A fitted model's guesses for real and hypothetical materials:

* RbTlBeCl4 in P2_1/m, #11: ML-r2SCAN + spin-orbit coupling conduction-electron spin splitting 0.0 meV
* N10H8O6Ca in C2/c, #15: ML-r2SCAN + spin-orbit coupling conduction-electron spin splitting 0.0 meV
* Cd4Cu6Si2Ge3Te14 in C2/c, #15: ML-r2SCAN + spin-orbit coupling conduction-electron spin splitting 0.0 meV
* LiInGeSe3 in P2_1/m, #11: ML-r2SCAN + spin-orbit coupling conduction-electron spin splitting 0.0 meV
* Sr3MgBr6Cl2 in C2/m, #12: ML-r2SCAN + spin-orbit coupling conduction-electron spin splitting 0.0 meV
* Ca6Nb3Bi2Sb5PbO30 in P2_12_12_1, #19: ML-r2SCAN + spin-orbit coupling conduction-electron spin splitting 3.8 meV
* ordered Sr0.25Ca0.75Sb2F12 in Pmna, #53: ML-r2SCAN + spin-orbit coupling conduction-electron spin splitting 0.0 meV
* ordered Ba1.5Ca0.5PbO3 in P-3m1, #164: ML-r2SCAN + spin-orbit coupling conduction-electron spin splitting 0.0 meV
* Rb2Sm2Sb2S7 in P-1, #2: ML-r2SCAN + spin-orbit coupling conduction-electron spin splitting 0.0 meV
* TiSi2GeO8 in P-1, #2: ML-r2SCAN + spin-orbit coupling conduction-electron spin splitting 0.0 meV
* In2Th(SH)2S2 in Cm, #8: ML-r2SCAN + spin-orbit coupling conduction-electron spin splitting 2.7 meV
* SrAl2Ge2O8 in P-3: ML-r2SCAN + spin-orbit coupling conduction-electron spin splitting 0.0 meV
* CsAgCl2 in R-3m, #166: ML-r2SCAN + spin-orbit coupling conduction-electron spin splitting 0.0 meV
* La(SeH)3 in P6_3/m, #176: ML-r2SCAN + spin-orbit coupling conduction-electron spin splitting 0.0 meV
* Rb2NaSbCl6 in Fm-3m, #225: ML-r2SCAN + spin-orbit coupling conduction-electron spin splitting 0.0 meV
* ordered Ba0.5Sr0.5Ca2N2 in P2/m, #10: ML-r2SCAN + spin-orbit coupling conduction-electron spin splitting 0.0 meV
* Rb3KAg2H6 in P-3m1: ML-r2SCAN + spin-orbit coupling conduction-electron spin splitting 0.0 meV
* NaSc(CO3)2 in R-3: ML-r2SCAN + spin-orbit coupling conduction-electron spin splitting 0.0 meV
* Bi2SSeCl2 in P-1: ML-r2SCAN + spin-orbit coupling conduction-electron spin splitting 0.0 meV
* K3InO3 in P-1, #2: ML-r2SCAN + spin-orbit coupling conduction-electron spin splitting 0.0 meV
* CaPbO3 in Pnma, #62: ML-r2SCAN + spin-orbit coupling conduction-electron spin splitting 0.0 meV
* CaSbF7 in P-1, #2: ML-r2SCAN + spin-orbit coupling conduction-electron spin splitting 0.0 meV
* Na2SiO3 in P6_3/mmc, #194: ML-r2SCAN + spin-orbit coupling conduction-electron spin splitting 0.0 meV
* C17H18O4S in P2_1, #4: ML-r2SCAN + spin-orbit coupling conduction-electron spin splitting 0.0 meV